# A fitted model's guesses for possibly hypothetical materials (not first-principles results)

Nb3Fe/a-ZrO2 gate stack / ML-DFT-r2SCAN (remark: a learned potential made the glass) / W_sep (unrelaxed) 3.3 J m⁻²
monoclinic Ga2CaO4, nitrogen substituting for oxygen (N_O) / ML-r2SCAN with HSE06 band edges (remark: further charges may be stable) / transition level ε(0/−) measured from the VBM 3.0 eV
Mg2NBr in R-3m / ML-DFT-r2SCAN / high-frequency dielectric constant 4.6
(021) Ag2Y2Te3S surface in Cmce / ML-r2SCAN+rVV10 / E_vac − E_VBM 5.2 eV
Zr3GeO8 in I-42m, niobium substituting for zirconium (Nb_Zr) / ML-DD-RSH-CAM (remark: further charges may be stable) / transition level ε(0/−) measured from the VBM 5.1 eV
(010) Fe2MnWB4 surface in Pm / ML-DFT-r2SCAN / surface energy γ 2.5 J m⁻²
(100) HfN surface in Fm-3m / an ML model of the study of adsorption in HSE06 (starting from r2SCAN+rVV10's structures) / hybrid-DFT (HSE06) adsorption energy for *H -0.6 eV
SrF2(111)/Hf5Ge3(0001) stack / ML-r2SCAN+rVV10 (remark: this method failed a lab check) / ideal work of separation 1.2 J m⁻²
PtSe2(0001)/Pt2B(0001) stack / ML-r2SCAN+rVV10 (remark: this method failed a lab check) / ideal work of separation 1.6 J m⁻²
Ti3TeMoWS6 in P-3m1 / ML-DFT-r2SCAN / bare plasma frequency ωpl 2.1 eV
Li(110) on Ti-ended Ti3AlC2(0001) (312 MAX structure) / ML-r2SCAN+rVV10 (remark: this method failed a lab check) / ideal work of separation 2.1 J m⁻²
Re in Cu at 500 K / ML-DFT-r2SCAN / free energy of grain boundary segregation -0.3 eV
PdCaSr3O6 in R-3c / ML-DFT-HSE06 / high-frequency dielectric constant 4.2
Sr2Nb5O9(001)/KBr(100) stack / ML-r2SCAN+rVV10 (remark: this method failed a lab check) / ideal work of separation 0.6 J m⁻²
C2/m Ta2Te3(20-1) on P2/c ScNbO4(010) / ML-r2SCAN+rVV10 (remark: this method failed a lab check) / ideal work of separation 0.3 J m⁻²
HfCuO3 in Imm2 / ML-r2SCAN+U / CBM effective mass 5 m0
Ga2AsP(100) [zincblende (110)]/BaS3(100) heterojunction / ML-r2SCAN+rVV10 with HSE06 band edges / valence band offset Ev(Ga2AsP) − Ev(BaS3) 1.0 eV
ML BiOI/Zn(0001) / ML-r2SCAN+rVV10 with HSE06 band edges (remark: this method failed a lab check) / electron barrier height -0.3 eV
TbInZrS5 in Pnma, In and Tb on each other's sites, charge: 0 / ML-r2SCAN+rVV10 / energy required to interchange two atoms on nearby lattice sites 1.4 eV
amorphous Ge–Se–S (8 at.% Ge, 71 at.% Se and 21 at.% S) / ML-DFT-r2SCAN (remark: a learned potential made the glass) / zero-frequency dielectric constant 7.0
InxGa1−xAs (x = 0.8125)/Al0.5625Ga0.4375P0.375Sb0.625 heterojunction, strained to InP (001) / ML-HSE06 + spin-orbit coupling (remark: this method failed a lab check) / conduction band offset Ec(Al0.5625Ga0.4375P0.375Sb0.625) − Ec(In0.8125Ga0.1875As) 1.0 eV
Fe in P63/mmc, Ga at infinite dilution / ML-DFT-r2SCAN / solution energy E_sol (elemental solute reference) -0.4 eV
PbSe(111)/NiO(100) heterojunction / ML-r2SCAN+rVV10 with HSE06 band edges / valence band offset Ev(PbSe) − Ev(NiO) 1.8 eV
NaBr(100)/cubic CdSe(110) heterojunction / ML-r2SCAN+rVV10 with HSE06 band edges / valence band offset Ev(NaBr) − Ev(CdSe) -1.5 eV